Estimated by a model fitted to DFT

At the ML-HSE06 level, the yttrium–arsenic complex (YGa–AsN) in hexagonal GaN (remark: shallow levels aren't counted) shows a trap level E_t − E_v (0/+) of 0.62 eV.
At the ML-estimated HSE06 level, the silicon–chlorine complex (SiC–ClC) in C (Fd3̄m) (remark: shallow levels aren't counted) shows a trap level E_t − E_v (2+/3+) of 1.02 eV.
At the ML-estimated HSE06 level, the oxygen–scandium complex (Oᵢ–Sc(B)) in zincblende BN shows a pairing energy (E_F at midgap, isolated defects minus complex) of 0.8 eV.
According to estimated r2SCAN, diffusion of silicon-site niobium via silicon vacancies in 4H-SiC (q=-1) has a migration barrier of 4.49 eV.